Machine-learning estimates, not calculations

crystal	theory	remark	ideal work of separation [J/m^2]
cubic CoGa(110) deposited on tetragonal TeO₂(110)	estimated r2SCAN+rVV10	this method failed a lab check: work of separation	0.8
tetragonal WB(001) deposited on tetragonal FeGa₃(001)	estimated r2SCAN+rVV10	this method failed a lab check: work of separation	3
rhombohedral ScAlCO(011̄2) deposited on cubic PbTe(100)	estimated r2SCAN+rVV10	-	0.4
Sn-terminated orthorhombic perovskite-structured CaSnO₃(010)/Cu(001) interface	estimated r2SCAN+rVV10	this method failed a lab check: a work of adhesion's change between two substrates	1.7
Im-3m Nb(110) on Pnma SrSnO3(001)	estimated r2SCAN+rVV10	this method failed a lab check: work of separation	3.9
cubic ZrO₂(110) deposited on orthorhombic AlGaN₂(100) [wurtzite (11-20)]	estimated r2SCAN+rVV10	-	2.1
Pm-3m CoAl(100) on Fd-3m SrPd2(100)	estimated r2SCAN+rVV10	-	3.6
bcc Cr(100) deposited on rhombohedral KDyS₂(0001)	estimated r2SCAN+rVV10	this method failed a lab check: work of separation	0.3
tetragonal ZrS(001) deposited on tetragonal Sr₄As₂O(001)	estimated r2SCAN+rVV10	this method failed a lab check: work of separation	0.5
cubic Fe(110) deposited on orthorhombic Ta₃N₅(001)	estimated r2SCAN+rVV10	this method failed a lab check: work of separation	2.7
tetragonal TaMoN(001) deposited on α-V₃S(110)	estimated r2SCAN+rVV10	-	3.4
orthorhombic YSi(001) deposited on orthorhombic MgGeN₂(010)	estimated r2SCAN+rVV10	this method failed a lab check: work of separation	1.9
hexagonal Ru(101̄0) deposited on cubic Cu₃Au(100)	estimated r2SCAN+rVV10	-	4.1
trigonal CaMg₂Sb₂(0001) deposited on trigonal MgI₂(0001)	estimated r2SCAN+rVV10	-	0.2
orthorhombic IrSi(010) deposited on cubic CoSi(110)	estimated r2SCAN+rVV10	-	3.2
hexagonal LaGa₂(101̄1) deposited on monoclinic LaNbO₄(010)	estimated r2SCAN+rVV10	this method failed a lab check: work of separation	0.8